Formula; Symmetry; Functional; Incompressibility [GPa]
PtGa; P-1; ML-DFT (r2SCAN); 166